ML-r2SCAN gives Mo2 Re1 W1 (Fm-3m, no. 225) a rms Fermi velocity of 6.75 ×10⁵ m/s.
ML-r2SCAN gives C4 Mn1 Sc3 (Immm, no. 71) a bulk over shear modulus of 1.254.